These calculated values have been blurred a little, so none is exact.

The pair binding energy (positive = bound) for (Cl_C–Ga_Si)[2-] formed from Cl_C[-] + Ga_Si[-] that approximate r2SCAN assigns to the Cl_C–Ga_Si center in 4H-carborundum is about 0.55 eV.
Estimated pair binding energy (positive = bound) for p-type limit, EF = Ev for the Mg_B–Va_N center in h-boron nitride (approximate HSE06): about 2.7 eV.
Density functional theory with approximate r2SCAN puts the pair binding energy (positive = bound) for (Cu_Zn–Va_O)[+] formed from Cu_Zn[0] + Va_O[+] for Cu on Zn's site next to a vacancy of O in wurtzite ZnO (P63mc) at 1.10 eV.
The approximate HSE06 functional places the pair binding energy (positive = bound) for (N_O–Va_O)[3+] formed from N_O[+] + Va_O[2+] for the N_O–Va_O center in alpha-aluminium oxide (No. 167) at -0.08 eV.
Approximate PBE0 predicts the pair binding energy (positive = bound) for (Va_B–Va_N)[2-] formed from Va_B[3-] + Va_N[+] for the Va_B–Va_N center in zinc blende boron nitride (remark: v_B(-3) may not be converged; v_N can rearrange into a lower defect) to be about 4.12 eV.
Result for the P_C–Ti_Si center in 4H-carborundum, approximate r2SCAN level, pair binding energy (positive = bound) for (P_C–Ti_Si)[+] formed from P_C[+] + Ti_Si[0]: 0.57 eV.
We consider S on Ge's site next to Si on Ge's site in diamond-cubic Ge (Fd-3m), for which the approximate r2SCAN pair binding energy (positive = bound) for (S_Ge–Si_Ge)[2+] formed from S_Ge[2+] + Si_Ge[0] is about 0.27 eV.
Q: What is the approximate r2SCAN pair binding energy (positive = bound) for (Mg_Al–N_O)[3+] formed from Mg_Al[0] + N_O[3+] for the Mg_Al–N_O center in sapphire (aluminium oxide)? A: 1.74 eV.
Evaluating the pair binding energy (positive = bound) for (Ca_Ga–Li_Ga)[0] formed from Ca_Ga[-] + Li_Ga[+] for Ca on Ga's site next to Li on Ga's site in beta-Ga2O3 (C2/m) with approximate HSE06 gives 1.42 eV.
Q: What is the approximate HSE06 pair binding energy (positive = bound) for (Hf_Si–Zr_Si)[-] formed from Hf_Si[0] + Zr_Si[-] for Hf on Si's site next to Zr on Si's site in alpha-quartz SiO2 (P3221)? A: about 0.4 eV.
Approximate PBE0 predicts the pair binding energy (positive = bound) for (S_O–O_i)[0] formed from S_O[0] + O_i[0] for S on O's site next to interstitial O in beta-Ga2O3 (C2/m) to be 1.8 eV.
This section concerns C on B's site next to a vacancy of B in BN (F-43m), whose pair binding energy (positive = bound) for (C_B–Va_B)[0] formed from C_B[+] + Va_B[-] in approximate PBE0 is 1.31 eV.
Method: approximate r2SCAN; property: pair binding energy (positive = bound) for (Ta_Zr–Va_O)[2+] formed from Ta_Zr[+] + Va_O[+]; structure: the Ta_Zr–Va_O center in baddeleyite (zirconium oxide); value: -0.20 eV.
For the Mg_Si–K_i center in α-quartz silicon dioxide (remark: the host may rearrange around Mg_Si–K_i(+1); Mg_Si–K_i(+1) may not be converged; the host may rearrange around Mg_Si(0)), the pair binding energy (positive = bound) for (Mg_Si–K_i)[+] formed from Mg_Si[0] + K_i[+] at the approximate r2SCAN level of theory is 1.4 eV.
According to approximate HSE06, the pair binding energy (positive = bound) for Fermi level at the host's own trapped hole's level for the Ge_Zr–Va_O center in monoclinic zirconium oxide (No. 14) equals 0.27 eV.
